compound; space group; case; method; remark; result
Cs2SnTe4; Pnma; Te on Cs's site; ML-HSE; further charges may be stable; (−/0) charge transition level above the VBM 0.74 eV
Cu(001)/ScPO4(100) interface; -; -; ML-r2SCAN+rVV10 with HSE06 band edges; -; n-SBH 1.96 eV